Estimated by a model fitted to DFT

With estimated r²SCAN+rVV10, we obtain for P-3m1 TiSe2(0001) on Cmcm SnSe(010) (remark: this method failed a lab check: work of separation) a work of separation of 0.44 J/m².

Calculations on P6/mmm VB2(10-11) on Pa-3 CuS2(110) with estimated r²SCAN+rVV10 yield a work of separation of 1.85 J/m².